Surrogate-model predictions

At the ML-predicted HSE06 hybrid DFT level, the S_N-Nb_B associate in c-boron nitride shows a binding energy (positive if they attract) (between neutral defects) of 1.98 eV.